formula & space group & system & theory & remark & result \\
\hline
Sn(N$_3$)$_3$ & Amm2 & - & ML-r²SCANh & - & ε(0) 7 \\
dititanium oxide (0001) on a Ba$_2$ZnN$_2$(001) substrate & - & - & ML-r²SCAN+rVV10 & this method failed a lab check & W$_{sep}$ 1.8 J/m2 \\
TiIr$_5$Ge & P4/mmm & (112) facet & ML-r2SCAN meta-GGA & - & specific surface energy 2.2 J/m2 \\
Ti$_2$Nb$_6$Ni$_3$Se$_{20}$ & C2/m & - & ML-r²SCAN+rVV10 & - & estimated band gap E$_g$ 0.0 eV \\
β-Al$_x$In$_{1-x}$GaO$_3$ (x = 0.75)/β-AlGaO$_3$, strained to β-Al$_{0.25}$In$_{0.25}$Ga$_{1.5}$O$_3$ (010) & - & - & an ML model of a dielectric-dependent hybrid + SOC & this method failed a lab check & electron barrier from β-Al$_{0.75}$In$_{0.25}$GaO$_3$ into β-AlGaO$_3$ 0.5 eV \\
Zr$_4$Rh & I4/m & (310) facet & ML-r2SCAN meta-GGA & - & specific surface energy 1.6 J/m2 \\
iridium(110)/1L-SnO contact & - & - & ML-r²SCAN+rVV10 with HSE06 band edges & this method failed a lab check & barrier height Φ$_{Bn}$ 2.1 eV \\
tantalum(110)/1L-antimonene contact & - & - & ML-r²SCAN+rVV10 with HSE06 band edges & this method failed a lab check & barrier height Φ$_{Bn}$ 0.8 eV \\
amorphous Sb73B27 oxide & - & - & ML-r²SCAN+rVV10 & a learned potential made the glass & per-atom formation energy -1.6 eV/atom \\
ZnMnTi2O6 & C2/c & - & ML-r²SCAN+U & - & m$_h$* 11 mₑ \\
Mg$_3$PN & Pnma & - & ML-r2SCAN meta-GGA & - & m$_h$* 0.6 mₑ \\
C$_6$H$_{18}$SSi$_2$ & C2/c & (310) facet & ML-r²SCAN+rVV10 & - & VBM depth below vacuum 5.4 eV \\